Learned estimates of DFT results.

ML-r2SCAN with HSE06 band edges gives Sm on Zn's site in Hg2ZnS3 (Cmc21) (remark: further charges may be stable; 4f levels left out) a (+1/0) thermodynamic transition level above the valence band edge of 1.26 eV.